Formula & Symmetry & Method & Conduction-band spin splitting [meV] \\
\hline
monoclinic ZnH$_2$C$_4$O$_4$ & C2/c & ML-r2SCAN+SOC & 0.0 \\
monoclinic Y$_2$OPt$_2$N$_4$ & C2/c & ML-r2SCAN+SOC & 0.0 \\
t-lanthanum orthoniobate & - & ML-r2SCAN+SOC & 0.0 \\
orthorhombic H$_{25}$C$_{10}$SN$_{18}$O$_2$ & Pmn2$_1$ & ML-r2SCAN+SOC & 0.0 \\